compound; space group; theory; refractive index at 589 nm (along c)
NaNpIn7Cl15; R-3, rhombohedral; ML-r²SCAN+rVV10 shifted to the HSE06 gap; 2.04
Mg6Sn2Ge; Immm; ML-r²SCAN shifted to the HSE06 gap; 5.54
Rb15Sr2Tl5O30; Cmce, orthorhombic; ML-r²SCAN+U shifted to the HSE06 gap; 1.83
Sn6CaTeO10; P-1, triclinic; ML-r²SCAN shifted to the HSE06 gap; 2.35
SeOF2 (seleninyl fluoride); Pnna, orthorhombic; ML-r²SCAN+rVV10 shifted to the HSE06 gap; 1.72
CsAuPSeS2; C2/m; ML-r²SCAN+rVV10 shifted to the HSE06 gap; 2.48
La4Mg3Ta7N3O22; Amm2, orthorhombic; ML-r²SCAN shifted to the HSE06 gap; 2.26
Ba5Zr3Mn5Hg2F35; C2/c, monoclinic; ML-r²SCAN+U shifted to the HSE06 gap; 1.60